Surrogate-model predictions for known or invented materials (not calculations):

- SrBi7TeRh7Se21 (R3), neutral Bi vacancy, Bi-rich: ML-r2SCAN+rVV10 formation energy 2.1 eV
- AlGaO3 (I4/mcm), neutral vacant aluminum site, Al-rich: ML-r2SCAN formation energy 12.1 eV